Learned estimates of DFT results for possibly hypothetical materials.

We ran ML-r2SCAN on Ti0.71Si0.29O1.455N0.364 glass (remark: a learned potential made the glass) and found that its ΔE_form is -2.5 eV/atom. When amorphous Sr52Si42Ti6 oxide is calculated with ML-r2SCAN (remark: a learned potential made the glass), the ΔE_form is -3.2 eV/atom. When As46Sb20Te34 glass is calculated with ML-r2SCAN+D3 (remark: a learned potential made the glass), the ΔE_form is 0.1 eV/atom. We ran ML-r2SCAN on amorphous Si58Y30Al12 oxide (remark: a learned potential made the glass) and found that its ΔE_form is -3.2 eV/atom. We ran ML-r2SCAN+D3 on Sb38Si9Se39Te14 glass (remark: a learned potential made the glass) and found that its ΔE_form is -0.1 eV/atom. We ran ML-r2SCAN+D3 on Te19Al14Se67 glass (remark: a learned potential made the glass) and found that its ΔE_form is -0.2 eV/atom. When Sb20Si6Te68S6 glass is calculated with ML-r2SCAN+D3 (remark: a learned potential made the glass), the ΔE_form is 0.0 eV/atom. We ran ML-r2SCAN+D3 on Ge39Ga7Se40Te14 glass (remark: a learned potential made the glass) and found that its ΔE_form is -0.2 eV/atom. We ran ML-r2SCAN on 89.1SiO2-7.3TiO2-3.6Al2O3 glass (mol%) (remark: a learned potential made the glass) and found that its ΔE_form is -2.9 eV/atom. When As16Si4S68Te12 glass is calculated with ML-r2SCAN+D3 (remark: a learned potential made the glass), the ΔE_form is 0.0 eV/atom. When 83.1SiO2-12.4Sc2O3-4.5TiO2 glass (mol%) is calculated with ML-r2SCAN (remark: a learned potential made the glass), the ΔE_form is -3.1 eV/atom. When 28.2La2O3-38.5SrO-33.3SiO2 glass (mol%) is calculated with ML-r2SCAN (remark: a learned potential made the glass), the ΔE_form is -3.4 eV/atom.